Surrogate-model predictions

crystal	functional	remark	result
Cu(001)/WO3(001) stack	ML-r2SCAN+rVV10	this method failed a lab check: a work of adhesion's change between two substrates	interfacial cleavage energy 0.88 J/m²
Im-3m Fe(111) on P42/mnm MoO2(001)	ML-r2SCAN+rVV10	-	work of separation (WoS) 2.62 J/m²
Pb(111) deposited on PtTe2(0001)	ML-r2SCAN+rVV10	-	work of separation (WoS) 0.68 J/m²
CoSi2(111) deposited on HfN(100)	ML-r2SCAN+rVV10	-	work of separation (WoS) 2.57 J/m²
BaPbO3(121) deposited on CoCr2O4(100)	ML-r2SCAN+rVV10	-	work of separation (WoS) 2.11 J/m²
AgMg(110)/HfSi(111) stack	ML-r2SCAN+rVV10	this method has passed no lab check, and failed one on pairs that react	interfacial cleavage energy 2.12 J/m²
Pd2Si(0001) deposited on PtCoO2(01-12)	ML-r2SCAN+rVV10	-	work of separation (WoS) 2.24 J/m²
BaMoO3(111) deposited on V3Sb(100)	ML-r2SCAN+rVV10	-	work of separation (WoS) 2.96 J/m²
PtS2(0001) deposited on Ba3Nb2O8(0001)	ML-r2SCAN+rVV10	-	work of separation (WoS) 0.34 J/m²
YSe(100) deposited on CuBr(110)	ML-r2SCAN+rVV10	this method failed a lab check: work of separation	work of separation (WoS) 0.46 J/m²
MoP(10-11) deposited on Bi2Te2S(0001)	ML-r2SCAN+rVV10	this method failed a lab check: work of separation	work of separation (WoS) 1.05 J/m²
P63/mmc VP(10-10) on Fm-3m TaC(100)	ML-r2SCAN+rVV10	-	work of separation (WoS) 1.24 J/m²
WB(001) deposited on TaON(100)	ML-r2SCAN+rVV10	this method failed a lab check: work of separation	work of separation (WoS) 1.64 J/m²
InP(111)B deposited on RbLaS2(0001)	ML-r2SCAN+rVV10	-	work of separation (WoS) 0.49 J/m²
Mo2B(001) deposited on CaSe(100)	ML-r2SCAN+rVV10	this method failed a lab check: work of separation	work of separation (WoS) 1.32 J/m²
P63/mmc WB2(0001) on Pnma BaSi2O5(100)	ML-r2SCAN+rVV10	this method failed a lab check: work of separation	work of separation (WoS) 0.32 J/m²